Estimates for ideal, clean interfaces

Calculations on FeF$_{2}$(001) on a HfGeO$_{4}$(001) substrate with surrogate r²SCAN+rVV10 yield an ideal work of separation (W$_{sep}$) of 1.5 J/m².
Calculations on Cd(10$\bar{1}$0) on a Sn$_{2}$S$_{3}$(001) substrate with surrogate r²SCAN+rVV10 (remark: this method failed a lab check: work of separation) yield an ideal work of separation (W$_{sep}$) of 0.4 J/m².
With surrogate r²SCAN+rVV10, we obtain for PtSi(100) on a SrCaSn(100) substrate (remark: this method failed a lab check: work of separation) an ideal work of separation (W$_{sep}$) of 1.9 J/m².
Calculations on cubic TaN(100) on a ZrGeO$_{4}$(001) substrate with surrogate r²SCAN+rVV10 (remark: this method failed a lab check: work of separation) yield an ideal work of separation (W$_{sep}$) of 1.8 J/m².
Calculations on Au(111) on a Sc$_{2}$Se$_{3}$(001) substrate with surrogate r²SCAN+rVV10 (remark: this method failed a lab check: work of separation) yield an ideal work of separation (W$_{sep}$) of 1 J/m².
Calculations on Fm-3m ZrB12(100) on Pm-3n Nb3Sn(100) with surrogate r²SCAN+rVV10 yield an ideal work of separation (W$_{sep}$) of 5 J/m².
With surrogate r²SCAN+rVV10, we obtain for IrO$_{2}$(110) on a PbSe(111) substrate (remark: this method failed a lab check: work of separation) an ideal work of separation (W$_{sep}$) of 1 J/m².
Calculations on Ta$_{3}$Al$_{2}$C(100) on an Ag$_{2}$SiO$_{3}$(001) substrate with surrogate r²SCAN+rVV10 (remark: this method failed a lab check: work of separation) yield an ideal work of separation (W$_{sep}$) of 3.2 J/m².